# Predictions of a model fitted to DFT for real and hypothetical materials (not calculations)

Na2CeMgS4 (space group P2/m) / ML-DFT-HSE06 / predicted lowest direct bandgap 2.26 eV
Ag3ReO4Te (space group P212121) / ML-DFT-r2SCAN / predicted lowest direct bandgap 1.52 eV
BaSr2CoS5 (space group I4/mcm) / ML-DFT-HSE06 / predicted lowest direct bandgap 1.04 eV
BaH2 (space group Pnma) / ML-r²SCAN+rVV10 / predicted lowest direct bandgap 3.42 eV
Ta9Ir8AuZn2Ge7 (space group P3m1) / ML-DFT-HSE06 / predicted lowest direct bandgap 1.39 eV
Tl2Mn3Br8 (space group C2/m) / ML-DFT-HSE06 / predicted lowest direct bandgap 4.20 eV
SrGeS2 (space group Pnma) / ML-r²SCAN+rVV10 / predicted lowest direct bandgap 1.49 eV
Ni3Te2SeO12 (space group P-1) / ML-r²SCAN+rVV10 / predicted lowest direct bandgap 1.50 eV